Calculated results with some random noise added

- Si, vacancy next to the F interstitial: approximate HSE06 charge-state transition level (−/0) referenced to the VBM 1.15 eV
- cubic Y2O3, Si dopant on an Y site next to an Y vacancy: approximate HSE06 (remark: the host may rearrange around Si_Y–v_Y(-4); Si_Y–v_Y(-4) may not be converged) charge-state transition level (4−/2−) referenced to the VBM 5.54 eV